At the ML-r2SCAN+rVV10 with HSE06 band edges level, monolayer ZrS2 on Ta2Se (remark: this method failed a lab check) shows an n-type barrier height of 0.26 eV.
According to ML-DFT (r2SCAN), CdLa2Cl3 in P1 has an optical dielectric constant calculated with r2SCAN of 9.5.
At the ML-r2SCAN+rVV10 level, Co2GeTe5(010) in Pbam shows a surface energy per unit area of 0.39 J m⁻².
According to ML-DFT (r2SCAN), Y5Si4 in Pnma has a compression modulus of 76 GPa.
At the ML-DFT (r2SCAN) level, Sn2Ga9In6Mg8 in Cm shows a rigidity modulus of 14.5 GPa.
According to ML-r2SCAN+rVV10, a rhombohedral NdAlO3(01-12)/orthorhombic BaCl2(001) junction (remark: this method failed a lab check) has a work of separation of 1.11 J m⁻².
At the ML-r2SCAN+rVV10 level, CdRb2I4(001) in P2_1/m (from the bulk band edges) shows an ionisation energy of 5.53 eV.
At the ML-r2SCAN and r2SCAN+rVV10 level, Ta2SrS6 in C2/m shows an optical permittivity ε_opt of 6.93.
According to ML-r2SCAN+rVV10, Tl5SeSI in P3 has an electron effective mass m* of 0.41 mₑ.
According to ML-DFT (r2SCAN), Zr3AcRa2AsO8 in P4/nmm has a predicted electronic band gap of 1.28 eV.
According to ML-r2SCAN, quasi-harmonic to first order, SrZn3Al4 in P4/mmm has an average linear CTE at 300 K (r2SCAN) of 16.0 ppm/°C.
According to ML-DFT (r2SCAN), Cu2Sr5Ba2TeO12 in P1 (remark: without LO-TO splitting) has a highest-frequency Γ mode without LO–TO splitting of 657 cm^-1.
According to ML-DFT-PBEsol, GaCoTa(30-32) in P-62m has a work function Φ of 4.51 eV.
At the ML-DFT (r2SCAN) level, Ni21B6Sb2 in Fm-3m shows a rigidity modulus of 83 GPa.
According to ML-DFT (r2SCAN), a-Ge–As–Se (49 at.% Ge, 15 at.% As and 36 at.% Se) (remark: a learned potential made the glass) has a static dielectric constant ε0 of 20.0.
At the ML-DFT (r2SCAN) level, a neutral B vacancy in ScRh4B4 in P42/nmc (B-rich) shows a ΔEf of 0.46 eV.
According to ML-DFT (r2SCAN), Pd14VTi in P4/mmm has a rigidity modulus of 63 GPa.
At the ML-r2SCAN+rVV10 level, CdMg2O3 in P-3m1 shows a compression modulus of 165 GPa.
According to ML-DFT (r2SCAN), Ag3Hf on amorphous Al2O3 with 7 O/nm² between them (remark: a learned potential made the glass) has a W_sep (unrelaxed) of 3.36 J m⁻².
According to ML-DFT-PBEsol, MgIr2Ti in Fm-3m has a rigidity modulus of 122 GPa.
At the ML-hybrid DFT (HSE06) level, AlGaK2S4 in C2/c shows a predicted electronic band gap of 3.93 eV.
At the ML-r2SCAN with HSE06 band edges level, the BePd/6H-SiC(000-1) metal-semiconductor junction (remark: this method failed a lab check) shows an n-type barrier height of 1.05 eV.
According to ML-r2SCAN+rVV10, a-La0.53Si0.31W0.16Ox (remark: a learned potential made the glass) has a formation energy per atom of -3.29 eV/atom.
According to ML-r2SCAN and r2SCAN+rVV10, AgLuBaTe2S in Cmcm has a static dielectric constant κ of 15.6.
At the ML-r2SCAN+rVV10 with HSE06 band edges level, 1L-PtSe2 on a TiSe2 electrode (remark: this method failed a lab check) shows an n-type barrier height of 1.24 eV.
At the ML-DFT-PBEsol level, Ag6Ni3Co4Zn2 in P3m1 shows a formation energy per atom of 0.07 eV/atom.
At the ML-HSE06 + SOC level, ZnTe/Al0.5625Ga0.4375As0.375Sb0.625 on GaSb(110) (remark: this method failed a lab check) shows a conduction band step from ZnTe to Al0.5625Ga0.4375As0.375Sb0.625 of -0.50 eV.
At the ML-r2SCAN+rVV10 level, Np4US10 in Pnma shows a predicted electronic band gap of 0.14 eV.
At the ML-DFT (r2SCAN) level, CoSn22SbO48 in Cmm2 shows a rigidity modulus of 101 GPa.
At the ML-r2SCAN+rVV10 level, a-Sc0.56Hf0.44Ox (remark: a learned potential made the glass) shows an elastic modulus of 144 GPa.
At the ML-DFT (r2SCAN) level, Al2Pt2O7(20-1) in C2/m shows a surface energy per unit area of 0.96 J m⁻².
According to ML-r2SCAN+rVV10, the CdAsSe3 homobilayer (remark: this method failed a lab check) has a work of separation of 0.266 J m⁻².